Properties predicted by machine learning for possibly hypothetical materials.

| Crystal | Space group | Case | Theory | Remark | Result |
|---|---|---|---|---|---|
| S0.66Te0.19Si0.15 glass | - | - | ML-r2SCAN with HSE06's shift | a learned potential made the glass; this method failed a lab check | estimated Tauc gap 1.31 eV |
| Ta2WO8 | Cmm2 | (110) surface | ML-r2SCAN+rVV10 | - | ionization energy 7.60 eV |
| TlMnUS3 | Cmcm | Mn vacancy, in the growth that favours it most | ML-r2SCAN+rVV10 with HSE06 band edges | further charges may be stable | formation energy with Fermi level in mid gap 0.35 eV |
| CuAlS2 (101) covered by TiAl (101) | - | - | ML-r2SCAN+rVV10 | this method failed a lab check | work of separation 1.76 J/m² |